Estimates for ideal, clean interfaces

ThCu2P2 (0001) with a Ca (111) overlayer | ML-estimated r2SCAN+rVV10 (remark: this method failed a lab check: work of separation) | separation work: 2.4 J m-2
Ru5Si3 (110) with a MnSb (10-10) overlayer | ML-estimated r2SCAN+rVV10 | separation work: 2.9 J m-2
TiP2S6 (100) with an Y2BiO2 (001) overlayer | ML-estimated r2SCAN+rVV10 (remark: this method failed a lab check: work of separation) | separation work: 2.3 J m-2
IrSi (010) with a hexagonal YSi2 (11-20) overlayer | ML-estimated r2SCAN+rVV10 | separation work: 2.6 J m-2
AlInAs2 (112) [zincblende (110)] with a Cs2PbCl6 (110) overlayer | ML-estimated r2SCAN+rVV10 | separation work: 0.9 J m-2
CoPt (001) with a NdPt2 (111) overlayer | ML-estimated r2SCAN+rVV10 | separation work: 4.2 J m-2
DyNiSb (100) with a ScRh3 (100) overlayer | ML-estimated r2SCAN+rVV10 (remark: this method failed a lab check: work of separation) | separation work: 3.5 J m-2
MgWO4 (010) with a Cs2P3 (001) overlayer | ML-estimated r2SCAN+rVV10 | separation work: 0.3 J m-2
cubic C (110) with a LiAlSi (110) overlayer | ML-estimated r2SCAN+rVV10 | separation work: 3.5 J m-2
BaTiF6 (11-20) with a Sr4As2O (001) overlayer | ML-estimated r2SCAN+rVV10 | separation work: 0.5 J m-2
Mg (0001) deposited on InTaO4 (−111) | ML-estimated r2SCAN+rVV10 (remark: this method failed a lab check: a work of adhesion's change between two substrates) | ideal work of separation (W_sep): 1.7 J m-2
Al (111) with a Pt3Ge2 (001) overlayer | ML-estimated r2SCAN+rVV10 | separation work: 2.2 J m-2
P21/c As2Se3(010) on I4/mmm Ba2ZnN2(001) | ML-estimated r2SCAN+rVV10 | separation work: 0.8 J m-2
V5Si3 (101) with a Nb6C5 (11-1) overlayer | ML-estimated r2SCAN+rVV10 | separation work: 4.7 J m-2
I-42m Cu2CdGeSe4(001) on P-4m2 InGaP2(001) [zincblende (100)] | ML-estimated r2SCAN+rVV10 | separation work: 1.2 J m-2
Cs2O (10-14) with a HfTe3 (001) overlayer | ML-estimated r2SCAN+rVV10 (remark: this method failed a lab check: work of separation) | separation work: 0.5 J m-2
Pnma Co2Si(100) on Pmmn CuTe(001) | ML-estimated r2SCAN+rVV10 | separation work: 2.1 J m-2
NaN3 (01-12) with a LaCu2 (0001) overlayer | ML-estimated r2SCAN+rVV10 (remark: this method failed a lab check: work of separation) | separation work: 0.7 J m-2
AlAs (110) with a PbTe (110) overlayer | ML-estimated r2SCAN+rVV10 | separation work: 0.5 J m-2
Se (10-10) with a Bi2Te2Se (0001) overlayer | ML-estimated r2SCAN+rVV10 | separation work: 0.2 J m-2
I4/mmm ZrH2(101) on P63/mmc Tm(10-10) | ML-estimated r2SCAN+rVV10 | separation work: 2.4 J m-2
TaP (101) with a ZrTe2 (0001) overlayer | ML-estimated r2SCAN+rVV10 | separation work: 0.6 J m-2
CaCN2 (01-12) with a BaWO4 (001) overlayer | ML-estimated r2SCAN+rVV10 | separation work: 0.7 J m-2
rhombohedral InSe (0001) with a Mo3Al2C (100) overlayer | ML-estimated r2SCAN+rVV10 (remark: this method failed a lab check: work of separation) | separation work: 1 J m-2
ZrSi2 (021) with a Fe3Al (110) overlayer | ML-estimated r2SCAN+rVV10 | separation work: 3.2 J m-2
R-3 Ba2BiSbO6(10-14) on Pm-3m BaSnO3(110) | ML-estimated r2SCAN+rVV10 | separation work: 2.5 J m-2
Cmcm Hf3AlN(001) on R-3m CsICl2(12-32) | ML-estimated r2SCAN+rVV10 (remark: this method failed a lab check: work of separation) | separation work: 2.7 J m-2
Cmc21 Rb2S3(110) on Cmc21 K2Se3(110) | ML-estimated r2SCAN+rVV10 | separation work: 0.6 J m-2
PdTe2 (0001) with an Ag2F (10-10) overlayer | ML-estimated r2SCAN+rVV10 | separation work: 0.9 J m-2
SrTl (110) with a Pt3Ge (101) overlayer | ML-estimated r2SCAN+rVV10 | separation work: 2.5 J m-2
R-3m Y2C(0001) on Pnma MoO3(100) | ML-estimated r2SCAN+rVV10 (remark: this method failed a lab check: work of separation) | separation work: 4.1 J m-2
Pm-3m TmMg(100) on P42/nmc ZrO2(101) | ML-estimated r2SCAN+rVV10 (remark: this method failed a lab check: work of separation) | separation work: 1.9 J m-2